Estimates for ideal, clean interfaces

| Formula | Functional | Remark | Ideal work of separation [J m-2] |
|---|---|---|---|
| K2Te(111) covered by orthorhombic BaTiO3(010) | ML-predicted r2SCAN+rVV10 | - | 0.27 |
| Li(111) covered by LaMg(111) | ML-predicted r2SCAN+rVV10 | - | 1.28 |
| HfO2(011) [Pbca] covered by Mg3P2O8(011) | ML-predicted r2SCAN+rVV10 | - | 1.58 |
| P2/c InNbO4(010) on Pnma Sr3SiO(100) | ML-predicted r2SCAN+rVV10 | - | 1.44 |
| Pm-3m K3AuO(100) on Pnna GeAsSe(001) | ML-predicted r2SCAN+rVV10 | - | 0.47 |
| TiTc(100) covered by TiB2(0001) | ML-predicted r2SCAN+rVV10 | - | 5.7 |
| FeAl6(111) covered by α-W(110) | ML-predicted r2SCAN+rVV10 | - | 4.16 |
| Nb3B4(001) covered by CoGe2(110) | ML-predicted r2SCAN+rVV10 | - | 4.27 |
| ZnTe(110) covered by SrN2O6(110) | ML-predicted r2SCAN+rVV10 | - | 0.32 |
| Na2S(111) covered by AgScSe2(10-10) | ML-predicted r2SCAN+rVV10 | - | 0.33 |
| KAuO2(010) covered by NiSb(10-11) | ML-predicted r2SCAN+rVV10 | this method failed a lab check: work of separation | 0.64 |
| Pnma TiSi(210) on Im-3m Li(100) | ML-predicted r2SCAN+rVV10 | - | 1.58 |
| P63/mmc Nb4AlC3(0001) on Fd-3m HfMo2(110) | ML-predicted r2SCAN+rVV10 | - | 4.47 |
| SrMg2Bi2(0001) covered by Ru(0001) | ML-predicted r2SCAN+rVV10 | this method failed a lab check: work of separation | 2.19 |
| I41md NbAs(001) on Pnma NiSi(011) | ML-predicted r2SCAN+rVV10 | - | 3.76 |
| SrAl4O7(100) covered by BaSb2O6(11-20) | ML-predicted r2SCAN+rVV10 | - | 1.57 |